Calculated results with some random noise added

| Crystal | System | Theory | Remark | Result |
|---|---|---|---|---|
| monoclinic HfO2 | interstitial Li beside La in place of one Hf atom | approximate HSE06 | the host may rearrange around La_Hf(+1) | binding energy (positive if they attract) (La_Hf(+1) + Li_i(+1) → La_Hf–Li_i(+2)) -0.07 eV |
| 4H-SiC | complex of vanadium at the silicon position and chlorine at the carbon position | approximate HSE06 hybrid DFT | - | Eb (Fermi energy at the conduction band edge, positive = bound) 1.1 eV |